Learned estimates of DFT results

Q: What does ML-r²SCAN with HSE06 band edges give for the Ir_N defect in trigonal GaAlN2 in P3m1 (at the chemical potential limit most favorable to the defect) (remark: further charges may be stable)?
A: The ΔH_f (E_F = E_VBM + E_g/2) is 5.45 eV.

Task: estimate the ML model of the study of a defect (r²SCAN, against HSE06's band edges) result for interstitial Mg in In7AsP6 in C2 (remark: further charges may be stable).
Answer: formation energy of the defect with the Fermi level at mid-gap, under growth conditions that favour it 1.14 eV